Estimates for ideal, clean interfaces

Formula  Method  Remark  Work of separation [J/m²]
tetragonal Ta3B2(100) grown on orthorhombic AuSn4(001)  surrogate r2SCAN+rVV10  -  3
Fm-3m Cu(111) on Pm-3m YbHg(100)  surrogate r2SCAN+rVV10  -  2.6
tetragonal Mo3B2(201) grown on TaN(10-10) (P-6m2)  surrogate r2SCAN+rVV10  -  2.7
orthorhombic CrB(010) grown on trigonal La2O3(01-11)  surrogate r2SCAN+rVV10  this method failed a lab check: work of separation  1.4
Fm-3m AcH2(111) on P21/m Ir4Si5(100)  surrogate r2SCAN+rVV10  -  1.9
δ-NbN(100) grown on cubic LaMg(100)  surrogate r2SCAN+rVV10  -  1.8
Pm-3m ZrIr3(111) on Pm-3m RuAl(111)  surrogate r2SCAN+rVV10  -  4.6
NaCl-type ThGe(100) grown on cubic TaN(100)  surrogate r2SCAN+rVV10  -  2